Q: What does ML-r²SCAN give for Cr4CuNi [Fd-3m]?
A: The rigidity modulus is 84 GPa.

Task: estimate the ML-r²SCAN result for the (110) surface of SrPb [Cmcm].
Answer: work function Φ 2.2 eV

Q: What does ML-r2SCAN+rVV10 give for Mo (110) on SrSnO3 (001) (remark: this method failed a lab check)?
A: The work of separation is 3.1 J m-2.

Q: What does ML-r2SCAN+rVV10 give for a stack of two KC3B3O3 monolayers (remark: this method failed a lab check)?
A: The work of separation is 0.31 J m-2.

Q: What does ML-r2SCAN+rVV10 give for Rb2Bi3 [Fmmm]?
A: The bulk modulus B is 16 GPa.

Task: estimate the ML-r²SCAN result for the (10-1) facet of TmInGa5Pd2Pt3 [P2/m].
Answer: work function Φ 4.2 eV

Task: estimate the ML-r²SCAN result for CoFe3Be5 [Fmmm].
Answer: bulk modulus B 156 GPa

Task: estimate the ML-r²SCAN result for Sc2MgIr2 [P1].
Answer: ΔEf -0.8 eV per atom

Task: estimate the ML-r²SCAN result for a largely disordered Pt3Y/amorphous ZrO2 stack (remark: a learned potential made the glass; this method failed a lab check).
Answer: metal gate effective work function 4.3 eV

Q: What does ML-r2SCAN+rVV10 give for Zr2GaP [P21/m]?
A: The predicted band gap is 0.0 eV.

Task: estimate the ML model of the study of a defect (r2SCAN, against HSE06's band edges) result for Cu_i in MgAl2GeI4 [I-42m] (remark: further charges may be stable).
Answer: E_f(defect) at EF = (EV + EC)/2 for the most favorable chemical potentials 1.2 eV

Task: estimate the ML model of the study of a defect (r2SCAN, against HSE06's band edges) result for Ni_Ge in BeGeAsP [Cc] (remark: further charges may be stable).
Answer: E_f(defect) at EF = (EV + EC)/2 for the most favorable chemical potentials 1.7 eV

Task: estimate the ML-r2SCAN+rVV10 with HSE06 band edges result for a trigonal BeF2 (10-10)/ferroelectric orthorhombic ZrO2 (100) stack.
Answer: valence-band offset (film minus the substrate) -3.0 eV

Task: estimate the ML-r²SCAN result for a ScPt/amorphous Al2O3 stack (remark: a learned potential made the glass; this method failed a lab check).
Answer: metal gate effective work function 3.7 eV

Task: estimate the ML-RPBE result for the (11-20) facet of ZrSnN2 [R-3m].
Answer: E_surf 0.5 J m-2

Q: What does ML-r2SCAN+rVV10 give for CuAu (101) on NiSi (011) (remark: this method failed a lab check)?
A: The work of separation is 2.6 J m-2.